Estimates for ideal, clean interfaces

| crystal | functional | remark | work of separation [J/m²] |
|---|---|---|---|
| I4/mmm MoSi2(110) on Cmcm CaAg(010) | ML-estimated r²SCAN+rVV10 | - | 2.03 |
| rock-salt KH (100)/tetragonal BiOCl (001) stack | ML-estimated r²SCAN+rVV10 | - | 0.25 |
| tetragonal Ta$_{2}$Si (112)/rhombohedral Sb (0001) stack | ML-estimated r²SCAN+rVV10 | - | 2.18 |
| Be(0001) on Zr-ended CaZrO3(010) (orthorhombic perovskite structure) | ML-estimated r²SCAN+rVV10 | this method failed a lab check: a work of adhesion's change between two substrates | 1.46 |